Estimates, from a fitted model

AgBrF6 (RT): ML-estimated highest phonon frequency = 572 cm⁻¹
VCu3Te2S2 is characterized by an ML-estimated highest optical phonon frequency of 12.6 THz.